According to ML-r2SCAN meta-GGA, Ag2InPu3O12 (space group R-3m, No. 166) has a me* of 4.6 mₑ.

According to ML-r2SCAN meta-GGA, PbF3 (space group Cmme) has an electronic part of the relative permittivity (εel) of 3.27.

At the ML-r²SCAN with HSE06 band edges level, the PdCoO2/β-Ga2O3(100) contact (remark: this method failed a lab check) shows an electron injection barrier of 2.09 eV.

At the ML-HSE06 with spin–orbit coupling level, In0.3125Ga0.6875As/In0.75Al0.25As on Cd0.0625Mg0.9375Se(110) (remark: this method failed a lab check) shows a valence band offset (first layer relative to the second layer) of 0.19 eV.